Estimates, from a fitted model

For each compound: ML-estimated bulk modulus [GPa]; ML-estimated Debye characteristic temperature [kelvin]; ML-estimated total thermal conductivity [W m⁻¹ K⁻¹]
F3LiSr = 79, 470, 3.51
TiMnZn2In2O8 = 162, 453, 3.25
DyCd4B3O10 = 123, 371, 2.18
ScP2 = 97, 522, 10.8
Lu2Ge3Au6 = 125, 172, 10.5
GaBMo = 223, 556, 27.3
KNaPb3W3O13 = 42.3, 226, 1.15
Ti0.2Ta0.8C0.91 = 323, 622, 39.7
V0.97Sb1.4Bi0.6 = 73, 210, 3.68
Ni2Cl = 61, 268, 16.7
Yb3Mn3NiGe2 = 78, 262, 2.59
Cu2.8Ag0.2N0.98O0.05 = 113, 298, 3.43
Rb2FeTe2H4O10 = 46.0, 306, 1.53
Zn5Cd6CuS12 = 65, 259, 3.12
Cd2Si = 63, 273, 7.4
Pt2Mo3N = 376, 409, 12.5
BaCo (Pm-3m) = 21.5, 131, 3.09
InS2 = 52, 248, 2.35
Ce0.3PW0.7 = 169, 373, 6.1
EuSO4 = 76, 371, 4.22
Nd6Zr2Si2O17 = 137, 442, 1.53
Eu2Zn4Te3As6 = 45.6, 214, 1.32
Y2N = 95, 373, 18.3
Sr2Si3O8 = 95, 517, 2.59
Au0.1Pd0.9Te2 = 63, 207, 15.4
Ba3LiClO4 = 59, 265, 1.28
BaCe2Al2Ge2S11 = 48.6, 290, 0.99
CeP4Pt3 = 153, 299, 3.42
CoI3O9 = 35.0, 254, 1.55
monoclinic K2MoAs2S9 (#15) = 16.5, 196, 1.24
MgMo3Cl2O12 = 30.7, 294, 2.42
Ce4S2.85N0.15O4 = 100, 334, 3.36